# Estimates from a network trained on simulations for known or invented materials (not simulated directly)

tetragonal Ba6CdZnO8 [P4/mmm]
functional: ML-r²SCAN
hole density-of-states effective mass: 2.17 m_e

orthorhombic ordered Cd0.5Mg0.5Te [Pna21]
functional: ML-r²SCAN
Fröhlich coupling constant α for electrons: 0.49

monoclinic K3ScAc2Te6 [C2/m]
functional: ML-r²SCAN+rVV10
formation enthalpy with spin-orbit coupling: -1.63 eV per atom

monoclinic Tl2Hg3F8 [C2/m]
functional: ML-r²SCAN + SOC
conduction-band spin-splitting coefficient α: 0.0000 eV Å

Sr2CuBi [Fm-3m]
functional: ML-r²SCAN+rVV10
splitting of the top two valence bands: 1.042 eV

hexagonal Na6MnTe4 [P63mc]
functional: ML-r²SCAN+rVV10 and HSE06
largest electromechanical coupling k_t²: 6.21 %

Y4SbAsS2 [P2/m]
functional: ML-r²SCAN
lowest plasmon energy: 14.8 eV

monoclinic MgSO3 [P21/m]
functional: ML-r²SCAN
m*_DOS (electrons): 3.0 m_e

MgInSbSe [R3m]
functional: ML-r²SCAN+rVV10
44 component of the elastic stiffness tensor in Voigt notation: 15.4 GPa

Ca2NbPt4Ga3 [P-4m2]
functional: ML-r²SCAN
lowest principal unscreened plasma frequency: 1.61 eV

orthorhombic Y2ScRhGa3Si2 [Amm2]
functional: ML-r²SCAN
bare Drude plasma energy: 2.90 eV

tetragonal MgV2GaCo4 [P4/mmm]
functional: ML-r²SCAN
universal anisotropy: 0.250

orthorhombic YRh2Ag2 [Cmmm]
functional: ML-r²SCAN
volume per atom: 17.8 Å^3/atom

Pd7InMn2 [I4/mmm]
functional: ML-r²SCAN
interband contribution to ε_2 at 3 eV: 12.2

tetragonal Sr8ZnCd3O12 [I4/mcm]
functional: ML-r²SCAN
44 component of the elastic stiffness tensor in Voigt notation: 52.5 GPa

Ce3O4Cl [Cmcm]
functional: ML-HSE06
predicted minimum direct band gap: 2.87 eV

monoclinic C15H18ClNO [P21]
functional: ML-r²SCAN+rVV10
m*_DOS (electrons): 6.5 m_e

tetragonal Sr3ScIn12 [P4/mmm]
functional: ML-r²SCAN
11 component of the elastic stiffness tensor in Voigt notation: 74 GPa

hafnium niobium lanthanum oxynitride glass (Nb/(Hf+Nb+La) = 0.07, La/(Hf+Nb+La) = 0.04, N/(N+O) = 0.65)
functional: ML-r²SCAN+rVV10
remark: a learned potential made the glass
average bond length: 2.165 Å

hexagonal Sc6CuAs2 [P-62m]
functional: ML-r²SCAN
44 component of the elastic stiffness tensor in Voigt notation: 61.0 GPa

rhombohedral Ba3Zr3Nb5Sb4P6 [R-3m]
functional: ML-r²SCAN+rVV10
universal anisotropy: 1.05

tetragonal ZrSc3Bi2N2 [I4/mmm]
functional: ML-r²SCAN+rVV10
real part ε_1 of the complex permittivity for 633 nm light: 7.8

orthorhombic V3W3B4 [Amm2]
functional: ML-r²SCAN
reflectivity at 450 nm: 51.0 %

tetragonal ZrPd2Au [I4/mmm]
functional: ML-r²SCAN
12 component of the elastic stiffness tensor in Voigt notation: 155 GPa

monoclinic BaFeBP2O9 [Cm]
functional: ML-r²SCAN+U
vibrational free energy at 100 K: 94.2 meV per atom

cubic Ni3PdPt2Rh2 [Fm-3m]
functional: ML-r²SCAN
upper limit of the phonon spectrum: 250 1/cm

monoclinic In2ClF [P21/m]
functional: ML-r²SCAN+rVV10
predicted minimum direct band gap: 1.05 eV

P42/nmc HfO2 (001) with a P-3m1 HfS2 (0001) overlayer
functional: ML-r²SCAN+rVV10 with HSE06 band edges
conduction band step from the substrate to the film: -2.53 eV

rhombohedral ordered In0.5Al0.5Sb [R3m], interstitial H atom, at the chemical potential limit most favorable to the defect
functional: ML-r²SCAN+rVV10 with HSE06 band edges
remark: further charges may be stable
defect formation energy of the +1 charge state for E_F at the valence band edge: 1.55 eV

BaZn8Ag7P2Pt4 [P-4m2]
functional: ML-r²SCAN
longitudinal acoustic velocity: 3.78 km s⁻¹

orthorhombic Ba3Sb2O8 [Cmce], 300 K
functional: ML-r²SCAN
frequency below which phonons contribute 50% of κ_L: 51.3 1/cm

tetragonal AgMg2InTe4 [I-42m], missing Te atom, at the chemical potential limit most favorable to the defect
functional: ML-r²SCAN+rVV10 with HSE06 band edges
remark: further charges may be stable
defect formation energy of the -1 charge state for E_F at the valence band edge: 4.10 eV